Predictions of a model fitted to DFT for possibly hypothetical materials:

1. TmMg(110) (Pm-3m) on ZrGeO4(001) (I41/a): ML-r2SCAN+rVV10 with HSE06 band edges (remark: this method failed a lab check; 4f levels left out) Schottky barrier Φn 0.93 eV
2. ML HfS2 on a Mg(10-10) electrode: ML-r2SCAN+rVV10 work of adhesion W_adh for rigid separation 0.83 J/m2
3. orthorhombic CrLa3C3 (Cmcm, no. 63): ML-DFT (PBEsol) bulk modulus 97 GPa
4. monoclinic Al4ScRbCTeSe5 (Cm, no. 8), copper dopant on a carbon site (Cu_C): an ML model of the study of a defect (r2SCAN, against HSE06's band edges) (remark: further charges may be stable) E_f(defect) at EF = (EV + EC)/2 for the most favorable chemical potentials 1.62 eV
5. rhombohedral ScAgO2 (R-3m, no. 166), migration of the silver vacancy, ion charge: 1, path: the easiest: ML-HSE06 on a learned potential's paths migration barrier 0.63 eV
6. hexagonal Ta2Sr4O9 (P63/m, no. 176): ML-r2SCAN meta-GGA (remark: without LO-TO splitting) highest optical phonon frequency at Γ 821 cm⁻¹
7. tetragonal Co5TiY4 (P4/mmm, no. 123): ML-r2SCAN meta-GGA plasma energy 3.26 eV
8. Ta5Si3/GaN(0001) contact: ML-r2SCAN meta-GGA specific interfacial energy 2.12 J/m2
9. amorphous Si0.94H0.06 (mass density 2.334 g cm⁻³): ML-r2SCAN+rVV10 (remark: a learned potential made the glass) E-modulus 113 GPa
10. monoclinic CuF2 (copper(II) fluoride) (C2/m, no. 12): ML-r2SCAN+rVV10 and HSE06 εs 5.45
11. monoclinic SrFrSbS4 (P21/m, no. 11): ML-r2SCAN+rVV10 electron band mass 0.74 m0
12. monoclinic W3TiCs2O12 (C2, no. 5): ML-r2SCAN meta-GGA formation energy per atom -2.56 eV/atom
13. (001) layered lithium trititanate surface: ML-r2SCAN meta-GGA valence band maximum below the vacuum level 6.86 eV
14. ZrCuIn (P-62m): ML-r2SCAN meta-GGA bulk modulus 119 GPa
15. hexagonal Ge2Ni12Sb7 (P-6, no. 174), Ge and Ni on each other's sites, charge: 0: ML-r2SCAN meta-GGA antisite pair formation energy (nearby sites) 1.42 eV
16. LaGaO3 (Pnma), F on O's site, in the growth that favours it most: ML-r2SCAN with HSE06 band edges (remark: further charges may be stable) E_form (EF at midgap) 0.09 eV